Estimated by a model fitted to DFT

a film of Li(110) [Im-3m] on MoO2(100) [P42/mnm] was studied in ML-estimated r2SCAN+rVV10, where its interfacial work of separation equals 2.35 J/m2.
Within ML-estimated r2SCAN+rVV10, a film of YSi2(10-10) [P6/mmm] on KMgH3(100) [Pm-3m] (remark: this method failed a lab check: work of separation) is found to have an interfacial work of separation of 0.47 J/m2.
Within ML-estimated r2SCAN+rVV10, a film of TiGa3(001) [I4/mmm] on MgO2H2(0001) [P-3m1] (remark: this method failed a lab check: work of separation) is found to have an interfacial work of separation of 0.44 J/m2.
Within ML-estimated r2SCAN+rVV10, a film of Co(10-10) [P63/mmc] on MgAl2O4(100) [Fd-3m] (remark: this method failed a lab check: work of separation) is found to have an interfacial work of separation of 2.03 J/m2.
Within ML-estimated r2SCAN+rVV10, Ca(001)/V2C(111) (remark: this method has passed no lab check, and failed one on pairs that react) is found to have an interfacial work of separation of 2.09 J/m2.
Within ML-estimated r2SCAN+rVV10, Im-3m Nb(100) on P-3m1 Ni2In3(01-11) is found to have an interfacial work of separation of 3.05 J/m2.
a film of HoRh(110) [Pm-3m] on LaSF(001) [P4/nmm] was studied in ML-estimated r2SCAN+rVV10 (remark: this method failed a lab check: work of separation), where its interfacial work of separation equals 1.58 J/m2.
Within ML-estimated r2SCAN+rVV10, Pm-3m ZrRu(111) on Pca21 CoAsS(010) (remark: this method failed a lab check: work of separation) is found to have an interfacial work of separation of 2.84 J/m2.
Within ML-estimated r2SCAN+rVV10, a film of FeB(110) [Pnma] on CsICl2(01-12) [R-3m] (remark: this method failed a lab check: work of separation) is found to have an interfacial work of separation of 0.9 J/m2.
Within ML-estimated r2SCAN+rVV10, a film of ErMg(100) [Pm-3m] on MgO(100) [Fm-3m] (remark: this method failed a lab check: work of separation) is found to have an interfacial work of separation of 0.94 J/m2.
Within ML-estimated r2SCAN+rVV10, Pm-3m AuZn(100) on Pm-3n Mo3Ge(100) is found to have an interfacial work of separation of 3.48 J/m2.
a film of YH2(110) [Fm-3m] on CoSi2(110) [Fm-3m] was studied in ML-estimated r2SCAN+rVV10, where its interfacial work of separation equals 2.4 J/m2.
a film of BiGaO3(001) [Pcca] on Y3TaO7(010) [C2221] was studied in ML-estimated r2SCAN+rVV10, where its interfacial work of separation equals 1.36 J/m2.
Within ML-estimated r2SCAN+rVV10, a film of AlB2(10-12) [P6/mmm] on Ba3P4(110) [Fdd2] (remark: this method failed a lab check: work of separation) is found to have an interfacial work of separation of 1.32 J/m2.
Within ML-estimated r2SCAN+rVV10, Pnma Pt2Ge3(201) on P4/mbm Nb3Si2(100) is found to have an interfacial work of separation of 3.3 J/m2.
Within ML-estimated r2SCAN+rVV10, a film of VTc(110) [Pm-3m] on TlBiS2(10-11) [R-3m] (remark: this method failed a lab check: work of separation) is found to have an interfacial work of separation of 2.18 J/m2.
a film of Sr3As4(110) [Fdd2] on Rb2HgO2(001) [I4/mmm] was studied in ML-estimated r2SCAN+rVV10, where its interfacial work of separation equals 0.34 J/m2.
a film of YZn(100) [Pm-3m] on KSmS2(0001) [R-3m] was studied in ML-estimated r2SCAN+rVV10 (remark: this method failed a lab check: work of separation), where its interfacial work of separation equals 0.65 J/m2.
Within ML-estimated r2SCAN+rVV10, P63/mmc Hf(10-11) on R-3m HgIn(11-20) is found to have an interfacial work of separation of 2.55 J/m2.
Within ML-estimated r2SCAN+rVV10, a film of YSi2(11-20) [P6/mmm] on Tc(0001) [P63/mmc] is found to have an interfacial work of separation of 3.63 J/m2.
a film of Pm(0001) [P63/mmc] on LiI(111) [Fm-3m] was studied in ML-estimated r2SCAN+rVV10 (remark: this method failed a lab check: work of separation), where its interfacial work of separation equals 0.81 J/m2.
Re(0001)/BaWO4(001) was studied in ML-estimated r2SCAN+rVV10 (remark: this method failed a lab check: a work of adhesion's change between two substrates), where its interfacial work of separation equals 0.77 J/m2.
Within ML-estimated r2SCAN+rVV10, Sn(100)/W2C(101) (remark: this method has passed no lab check, and failed one on pairs that react) is found to have an interfacial work of separation of 2.47 J/m2.
Within ML-estimated r2SCAN+rVV10, CuAu(101) on Ga2O3(0001) (corundum structure) (remark: this method failed a lab check: a work of adhesion's change between two substrates) is found to have an interfacial work of separation of 1.16 J/m2.
a film of TiTc(100) [Pm-3m] on Mo2N(001) [I41/amd] was studied in ML-estimated r2SCAN+rVV10, where its interfacial work of separation equals 6.18 J/m2.
Within ML-estimated r2SCAN+rVV10, P-62m TaN(10-10) on P63/mmc Cd(0001) is found to have an interfacial work of separation of 2.2 J/m2.
a film of NdCd(110) [Pm-3m] on La2Hf2O7(110) [Fd-3m] was studied in ML-estimated r2SCAN+rVV10 (remark: this method failed a lab check: work of separation), where its interfacial work of separation equals 1.11 J/m2.
a film of Au(100) [Fm-3m] on MgB2(10-11) [P6/mmm] was studied in ML-estimated r2SCAN+rVV10, where its interfacial work of separation equals 2.43 J/m2.
R-3m Sr2NI(10-14) on R-3m RbLaSe2(0001) was studied in ML-estimated r2SCAN+rVV10, where its interfacial work of separation equals 0.22 J/m2.
a film of W(111) [Pm-3n] on HfTe2(0001) [P-3m1] was studied in ML-estimated r2SCAN+rVV10, where its interfacial work of separation equals 2.06 J/m2.
Within ML-estimated r2SCAN+rVV10, a film of TiB(001) [Pnma] on CoSi(100) [P213] is found to have an interfacial work of separation of 3.93 J/m2.
Within ML-estimated r2SCAN+rVV10, a film of BiNbO4(010) [Pnna] on InGaO3(0001) [P63/mmc] is found to have an interfacial work of separation of 1.19 J/m2.